Estimated by a model fitted to DFT

Q: What does estimated r2SCAN+rVV10 give for orthorhombic PtGe₂(101) on monoclinic HfSe₃(001) (remark: this method failed a lab check: work of separation)?
A: The ideal work of separation (W_sep) is 0.62 J/m².

Q: What does estimated r2SCAN+rVV10 give for tetragonal ZnSiAs₂(110) on cubic ScPtSb(110)?
A: The ideal work of separation (W_sep) is 1.41 J/m².

Task: estimate the estimated r2SCAN+rVV10 result for tetragonal FeNi(001) on cubic Ti₃AlC(100).
Answer: ideal work of separation (W_sep) 3.77 J/m²

Q: What does estimated r2SCAN+rVV10 give for P6/mmm MgB2(10-10) on I4/mcm Mo5Si3(110)?
A: The ideal work of separation (W_sep) is 4.48 J/m².

Q: What does estimated r2SCAN+rVV10 give for cubic K₂Se(111) on rhombohedral MgB₉N(0001)?
A: The ideal work of separation (W_sep) is 0.98 J/m².

Task: estimate the estimated r2SCAN+rVV10 result for hexagonal TaGe₂(10-10) on orthorhombic W₂C(010).
Answer: ideal work of separation (W_sep) 4.25 J/m²

Q: What does estimated r2SCAN+rVV10 give for monoclinic Cu₂SiSe₃(010) on monoclinic Cu₂GeS₃(010)?
A: The ideal work of separation (W_sep) is 1.13 J/m².

Q: What does estimated r2SCAN+rVV10 give for cubic ZrMo₂(100) on tetragonal NbGa₃(001)?
A: The ideal work of separation (W_sep) is 4.26 J/m².